Estimates for ideal, clean interfaces

lanthanum monosulfide (100) [Fm-3m]/niobium nitride (100) [Fm-3m] interface; estimated r2SCAN+rVV10; ideal work of separation 1.18 J m-2
cobalt disilicide (111) [Fm-3m]/iron platinum (100) [P4/mmm] interface; estimated r2SCAN+rVV10; ideal work of separation 3.91 J m-2
P2/c ZnWO4(010) on P42/mnm ZnSb2O6(100); estimated r2SCAN+rVV10; ideal work of separation 0.76 J m-2
R-3m RbErS2(0001) on P-421m BaS3(100); estimated r2SCAN+rVV10; ideal work of separation 0.49 J m-2
Pm-3m CoGa(110) on I4/mcm W2B(001); estimated r2SCAN+rVV10; ideal work of separation 4.64 J m-2
CuAu(101) [P4/mmm]/LaZn(110) [Pm-3m] interface; estimated r2SCAN+rVV10; ideal work of separation 2.53 J m-2
nickel disilicide (111) [Fm-3m]/palladium silicide (0001) [P-62m] interface; estimated r2SCAN+rVV10; ideal work of separation 3.07 J m-2
I41/amd YVO4(100) on F-43m InSb(110); estimated r2SCAN+rVV10; ideal work of separation 0.63 J m-2